Approximate values from a learned model for real and hypothetical materials (not calculations)

Crystal & Theory & Remark & Density [g/cm3] \\
\hline
amorphous Al64Se36 oxynitride with 50% N & ML-r2SCAN+rVV10 & a learned potential made the glass & 3.86 \\
amorphous Hf92Zr8 oxynitride with 62% N & ML-r2SCAN+rVV10 & a learned potential made the glass & 9.85 \\
a-Hf-Al-O-N (cation ratio Hf:Al = 64:36, N/(N+O) = 0.34) & ML-r2SCAN+rVV10 & a learned potential made the glass & 7.97 \\
a-Ge–Te–Se (22 at.% Ge, 49 at.% Te and 29 at.% Se) & ML-r2SCAN+rVV10 & a learned potential made the glass & 4.99 \\
amorphous B51Al44Y5 oxynitride with 39% N & ML-r2SCAN+rVV10 & a learned potential made the glass & 2.76 \\
a-WGeLaO$_{x}$ (W:Ge:La = 49:43:8) & ML-r2SCAN+rVV10 & a learned potential made the glass & 4.91 \\
amorphous Zr90Fe10 oxide & ML-r2SCAN+rVV10 & a learned potential made the glass & 5.51 \\
a-SiBAlLiO$_{x}$ (Si:B:Al:Li = 58:17:14:11) & ML-r2SCAN+rVV10 & a learned potential made the glass & 2.24 \\
a-SnSiZrGaO$_{x}$ (Sn:Si:Zr:Ga = 63:22:10:5) & ML-r2SCAN+rVV10 & a learned potential made the glass & 5.44 \\
a-Fe–B–C (46 at.% Fe, 40 at.% B and 14 at.% C) & ML-DFT-r2SCAN & a learned potential made the glass & 6.40 \\
a-Ta–Ge–Si (14 at.% Ta, 15 at.% Ge and 71 at.% Si) & ML-DFT-r2SCAN & a learned potential made the glass & 5.64 \\
a-SiHfMgInO$_{x}$ (Si:Hf:Mg:In = 35:26:25:14) & ML-r2SCAN+rVV10 & a learned potential made the glass & 5.23 \\
a-AlSiZrO$_{x}$ (Al:Si:Zr = 55:24:21) & ML-r2SCAN+rVV10 & a learned potential made the glass & 3.48 \\
amorphous Ge28As2Se70 & ML-r2SCAN+rVV10 & a learned potential made the glass & 4.11 \\
a-Si-Y-O-N (cation ratio Si:Y = 92:8, N/(N+O) = 0.76) & ML-r2SCAN+rVV10 & a learned potential made the glass & 3.15 \\
amorphous aluminum calcium lanthanum oxide (Ca/(Al+Ca+La) = 0.1, La/(Al+Ca+La) = 0.03) & ML-r2SCAN+rVV10 & a learned potential made the glass & 3.22 \\